A fitted model's guesses for real and hypothetical materials (not calculations):

## Os3Be on an amorphous HfSiO4 substrate
ML-r2SCAN results
remark: a learned potential made the glass
unrelaxed W_ad: 1.65 J/m2

## largely disordered AuTl on an amorphous HfO2 substrate
ML-r2SCAN results
remark: a learned potential made the glass
unrelaxed W_ad: 0.40 J/m2

## crystalline RhW on an amorphous SiO2 substrate
ML-r2SCAN results
remark: a learned potential made the glass
unrelaxed W_ad: 1.29 J/m2

## TcIr on an amorphous Al2O3 substrate
ML-r2SCAN results
remark: a learned potential made the glass
unrelaxed W_ad: 1.88 J/m2

## SbW on an amorphous ZrO2 substrate
ML-r2SCAN results
remark: a learned potential made the glass
unrelaxed W_ad: 0.26 J/m2

## LaRh on an amorphous HfO2 substrate, with 4.5 interfacial O atoms per nm²
ML-r2SCAN results
remark: a learned potential made the glass
unrelaxed W_ad: 3.32 J/m2

## MoCu on an amorphous ZrO2 substrate
ML-r2SCAN results
remark: a learned potential made the glass
unrelaxed W_ad: 1.76 J/m2

## crystalline MoTaN2 on amorphous Al2O3
ML-r2SCAN results
remark: a learned potential made the glass
unrelaxed W_ad: 1.25 J/m2

## Pt3Cr on an amorphous Al2O3 substrate
ML-r2SCAN results
remark: a learned potential made the glass
unrelaxed W_ad: 1.62 J/m2

## Ca3Ni on an amorphous HfSiO4 substrate
ML-r2SCAN results
remark: a learned potential made the glass
unrelaxed W_ad: 2.50 J/m2

## Hf3Sc on an amorphous ZrO2 substrate
ML-r2SCAN results
remark: a learned potential made the glass
unrelaxed W_ad: 4.57 J/m2

## crystalline Ti3TaC4 on an amorphous ZrO2 substrate, with 7 interfacial O atoms per nm²
ML-r2SCAN results
remark: a learned potential made the glass
unrelaxed W_ad: 3.17 J/m2

## crystalline Ti3Zn on an amorphous Al2O3 substrate
ML-r2SCAN results
remark: a learned potential made the glass
unrelaxed W_ad: 3.67 J/m2

## Re3Zn on an amorphous ZrO2 substrate
ML-r2SCAN results
remark: a learned potential made the glass
unrelaxed W_ad: 1.64 J/m2

## Y3Al on amorphous Al2O3
ML-r2SCAN results
remark: a learned potential made the glass
unrelaxed W_ad: 3.65 J/m2

## GaHf on an amorphous ZrO2 substrate, with 2 interfacial O atoms per nm²
ML-r2SCAN results
remark: a learned potential made the glass
unrelaxed W_ad: 3.59 J/m2

## crystalline Ti3VC4 on amorphous Al2O3
ML-r2SCAN results
remark: a learned potential made the glass
unrelaxed W_ad: 1.00 J/m2

## Cd3Ta on an amorphous Al2O3 substrate
ML-r2SCAN results
remark: a learned potential made the glass
unrelaxed W_ad: 0.67 J/m2

## Au3Lu on an amorphous SiO2 substrate
ML-r2SCAN results
remark: a learned potential made the glass
unrelaxed W_ad: 0.76 J/m2

## GaHf on an amorphous SiO2 substrate
ML-r2SCAN results
remark: a learned potential made the glass
unrelaxed W_ad: 1.03 J/m2

## HfTi on an amorphous Al2O3 substrate, with 7 interfacial O atoms per nm²
ML-r2SCAN results
remark: a learned potential made the glass
unrelaxed W_ad: 2.51 J/m2

## crystalline Zr3Ti on an amorphous ZrO2 substrate, with 4.5 interfacial O atoms per nm²
ML-r2SCAN results
remark: a learned potential made the glass
unrelaxed W_ad: 3.80 J/m2

## Pb3Ag on an amorphous SiO2 substrate
ML-r2SCAN results
remark: a learned potential made the glass
unrelaxed W_ad: 0.04 J/m2

## crystalline IrW on amorphous HfO2 with 2 O/nm² between them
ML-r2SCAN results
remark: a learned potential made the glass
unrelaxed W_ad: 2.91 J/m2

## crystalline HfTiN2 on an amorphous ZrO2 substrate
ML-r2SCAN results
remark: a learned potential made the glass
unrelaxed W_ad: 2.58 J/m2

## crystalline CuZn on an amorphous Al2O3 substrate
ML-r2SCAN results
remark: a learned potential made the glass
unrelaxed W_ad: 0.78 J/m2

## Sn3W on an amorphous ZrO2 substrate, with 2 interfacial O atoms per nm²
ML-r2SCAN results
remark: a learned potential made the glass
unrelaxed W_ad: 1.40 J/m2

## Ni3Au on amorphous HfO2 with 2 O/nm² between them
ML-r2SCAN results
remark: a learned potential made the glass
unrelaxed W_ad: 1.96 J/m2

## Nb3Re on amorphous SiO2
ML-r2SCAN results
remark: a learned potential made the glass
unrelaxed W_ad: 2.25 J/m2

## Re3Ta on an amorphous HfSiO4 substrate, with 7 interfacial O atoms per nm²
ML-r2SCAN results
remark: a learned potential made the glass
unrelaxed W_ad: 1.49 J/m2

## crystalline MoScC2 on an amorphous HfO2 substrate, with 4.5 interfacial O atoms per nm²
ML-r2SCAN results
remark: a learned potential made the glass
unrelaxed W_ad: 3.49 J/m2

## BaZn on an amorphous Al2O3 substrate
ML-r2SCAN results
remark: a learned potential made the glass
unrelaxed W_ad: 2.11 J/m2